Machine-learning estimates, not calculations

P-62m TaN(10-11) on Im-3m Li(110) / ML-predicted r2SCAN+rVV10 / work of separation (WoS): 2.18 J/m²
IrO2(101) on top of PdGe(111) / ML-predicted r2SCAN+rVV10 / work of separation (WoS): 2.28 J/m²
Im-3m Ta(110) on Immm K2PtS2(001) / ML-predicted r2SCAN+rVV10 (remark: this method failed a lab check: work of separation) / work of separation (WoS): 0.35 J/m²
Ti(10-11) on top of HoHg(111) / ML-predicted r2SCAN+rVV10 / work of separation (WoS): 2.92 J/m²